crystal, space group, functional, remark, top zone-centre optical mode [cm⁻¹]
Ce3MnV4Te12, P42/mcm, ML-r2SCAN+rVV10, without LO-TO splitting, 229
Tl2Mn2Si4O11(OH)4·2H2O, No. 5, ML-r2SCAN+U, without LO-TO splitting, 3775